Neural-network predictions for possibly hypothetical materials (not first-principles results).

La5Y6Ru3Pb2 [Cmce] was studied in ML-r2SCAN, where its shear modulus equals 23.0 GPa.